{"compound": "C7H14Cl2O3", "space_group": "Pmn2_1, No. 31", "method": "ML-HSE06", "predicted band gap with spin-orbit coupling [eV]": 6.53}
{"compound": "ZnBiPtO6", "space_group": "I-4m2", "method": "ML-r²SCAN", "predicted band gap with spin-orbit coupling [eV]": 0.00}
{"compound": "Ca10Zn5As4N6", "space_group": "P1, No. 1", "method": "ML-r²SCAN", "predicted band gap with spin-orbit coupling [eV]": 0.77}
{"compound": "C14H10FN3Pt", "space_group": "C2/c, No. 15", "method": "ML-r2SCAN+rVV10", "predicted band gap with spin-orbit coupling [eV]": 2.11}
{"compound": "BaSb2Te4", "space_group": "R-3m, No. 166", "method": "ML-r²SCAN", "predicted band gap with spin-orbit coupling [eV]": 0.30}
{"compound": "Ba2HgF6", "space_group": "P-3m1, No. 164", "method": "ML-r²SCAN", "predicted band gap with spin-orbit coupling [eV]": 3.58}
{"compound": "Hf2RhZn3", "space_group": "P6/mmm, No. 191", "method": "ML-r²SCAN", "predicted band gap with spin-orbit coupling [eV]": 0.00}
{"compound": "Mg4Be3Ce2O12", "space_group": "C2/c, No. 15", "method": "ML-r²SCAN", "predicted band gap with spin-orbit coupling [eV]": 0.90}